Surrogate-model predictions

cubic BAs (space group F-43m), Br on As's site next to Ta on B's site by ML-predicted DFT-HSE06 (remark: shallow levels aren't counted) => transition level ε(+/0) measured from the VBM 1.23 eV
monoclinic hafnium dioxide (space group No. 14), defect pair of a substitutional P impurity at the O site and a substitutional Si impurity at the Hf site by ML-estimated DFT-HSE06 (remark: shallow levels aren't counted) => transition level ε(5+/3+) measured from the VBM 1.9 eV
low quartz (silicon dioxide), defect pair of a substitutional Be impurity at the Si site and a substitutional Sn impurity at the Si site by ML-DFT-HSE06 (remark: shallow levels aren't counted) => transition level ε(0/-) measured from the VBM 2.45 eV
ordered Hf<sub>0.5</sub>Zr<sub>0.5</sub>O<sub>2</sub> (space group No. 7), defect pair of a substitutional Ba impurity at the Hf site and a substitutional F impurity at the O site, ordered alloy by ML-estimated DFT-HSE06 (remark: shallow levels aren't counted) => transition level ε(2+/+) measured from the VBM 0.61 eV
monoclinic ZrO2 (space group P21/c), Sb on Zr's site next to Si on Zr's site by ML-DFT-HSE06 (remark: shallow levels aren't counted) => transition level ε(2+/+) measured from the VBM 0.57 eV
c-elemental silicon, defect pair of a Li interstitial and a Si self-interstitial by surrogate DFT-HSE06 (remark: shallow levels aren't counted) => transition level ε(0/-) measured from the VBM 0.88 eV
α-aluminium oxide, defect pair of a substitutional Be impurity at the Al site and a Cl interstitial by estimated DFT-HSE06 (remark: shallow levels aren't counted) => transition level ε(2+/+) measured from the VBM 0.68 eV
4H-carborundum, defect pair of a substitutional Bi impurity at the C site and a substitutional La impurity at the C site by ML-DFT-HSE06 (remark: shallow levels aren't counted) => transition level ε(4+/3+) measured from the VBM 0.12 eV
HfSiO4 (space group I41/amd), Fe on Si's site next to P on Si's site by ML-estimated DFT-HSE06 (remark: shallow levels aren't counted) => transition level ε(-/3-) measured from the VBM 6.14 eV
rutile stannic oxide, defect pair of a substitutional C impurity at the O site and a substitutional La impurity at the Sn site by ML-estimated DFT-HSE06 (remark: shallow levels aren't counted) => transition level ε(3+/+) measured from the VBM 2.02 eV
h-boron nitride, defect pair of a substitutional Ga impurity at the B site and a N-on-B antisite by ML-estimated DFT-HSE06 (remark: shallow levels aren't counted) => transition level ε(2+/+) measured from the VBM 0.35 eV
2H-tungsten(IV) selenide, defect pair of a substitutional Ca impurity at the W site and a Cl interstitial by surrogate DFT-HSE06 (remark: shallow levels aren't counted) => transition level ε(0/-) measured from the VBM 0.41 eV